These calculated values have been blurred a little, so none is exact

crystal	system	method	E_c − ε(+/-) [eV]
ferroelectric orthorhombic HfO2	C(O)–H(i) center	approximate HSE06	3.17